## YIn3S6 [P-31c], (10-12) surface
ML-r2SCAN meta-GGA results
ionization energy: 6.3 eV

## KNi₂TiO₃(VO₄) [R3̄], (0001) slab
ML-r2SCAN+U+rVV10 results
ionization energy: 4.9 eV

## MnTe2 [Pnnm], (101) surface
ML-r2SCAN+rVV10 results
ionization energy: 4.9 eV

## YNb2O5N [P1], (100) surface
ML-r2SCAN meta-GGA results
ionization energy: 6.5 eV

## Mn2SnO5 [Pnma], (210) surface
ML-r2SCAN meta-GGA results
ionization energy: 6.0 eV

## AgSbSeS(100) slab [Pnma]
ML-r2SCAN+rVV10 results
ionization energy: 5.3 eV

## SnGe₁₉Si₁₂(100) slab [I4̄3m]
ML-r2SCAN meta-GGA results
ionization energy: 4.9 eV

## (H₃O)Cl·5H₂O(100) slab [Pbcm]
ML-r2SCAN+rVV10 results
ionization energy: 6.8 eV

## Fr₅CI₄(101̄) slab [P1̄]
ML-r2SCAN meta-GGA results
ionization energy: 4.0 eV

## MgCd₂Hg₅S₁₂(001) slab [P4₂/m]
ML-r2SCAN meta-GGA results
ionization energy: 5.7 eV

## Pt₂Sc₂O₇(001) slab [Imma]
ML-r2SCAN meta-GGA results
ionization energy: 5.6 eV

## C₁₄H₁₂ClNO₂S(101) slab [P1̄]
ML-r2SCAN meta-GGA results
ionization energy: 5.6 eV

## Ca₂OS(101) slab [Pmmn]
ML-r2SCAN meta-GGA results
ionization energy: 4.8 eV

## Tl₂SiO₅(001) slab [C2/c]
ML-r2SCAN meta-GGA results
ionization energy: 7.1 eV

## dicalcium stannide (Ca₂Sn) [P4/ncc], (111) slab
ML-r2SCAN+rVV10 results
ionization energy: 2.9 eV

## FrPtIO₆(112̄2) slab [P312]
ML-r2SCAN+rVV10 results
ionization energy: 5.3 eV

## CsCuWO₄(001) slab [I4̄]
ML-r2SCAN meta-GGA results
ionization energy: 4.0 eV

## NaBeAs(001) slab [P4/nmm]
ML-r2SCAN meta-GGA results
ionization energy: 2.1 eV

## TbGeSe₃(0001) slab [R3̄]
ML-r2SCAN+rVV10 results
remark: 4f levels left out
ionization energy: 6.6 eV

## LaMnN₃(11̄0) slab [P1̄]
ML-r2SCAN meta-GGA results
ionization energy: 3.4 eV

## lithium aluminum nitride (Li₃AlN₂) [Ia3̄], (111) slab
ML-r2SCAN meta-GGA results
ionization energy: 3.3 eV

## DyGa(BO₃)₂(101̄4) slab [R3̄]
ML-r2SCAN meta-GGA results
remark: 4f levels left out
ionization energy: 6.9 eV

## BaCaO₂(101̄4) slab [R3̄m]
ML-r2SCAN+rVV10 results
ionization energy: 3.5 eV

## Cs₄ZnTeO₂(100) slab [P2₁]
ML-r2SCAN meta-GGA results
ionization energy: 2.2 eV

## Ba₂PrRuO₆(110) slab [Fm3̄m]
ML-r2SCAN+U results
remark: 4f levels left out
ionization energy: 4.7 eV

## Cs₂BaSnTe₄(102) slab [I4̄2m]
ML-r2SCAN meta-GGA results
ionization energy: 4.2 eV

## Cs12SrMg2Bi6 [P63], (10-10) surface
ML-r2SCAN meta-GGA results
ionization energy: 2.0 eV

## BSbH4 [Pmmn], (100) surface
ML-r2SCAN+rVV10 results
ionization energy: 5.7 eV

## ZnGaPO(031) slab [P2₁/c]
ML-r2SCAN+rVV10 results
ionization energy: 5.4 eV

## SrMgZnSb₂(011̄2) slab [P3m1]
ML-r2SCAN meta-GGA results
ionization energy: 3.9 eV

## CaGa4O7 [C2/c], (31-1) surface
ML-r2SCAN meta-GGA results
ionization energy: 6.6 eV

## lead zirconate (PbZrO₃) [Ccc2], (110) slab
ML-r2SCAN+rVV10 results
ionization energy: 5.6 eV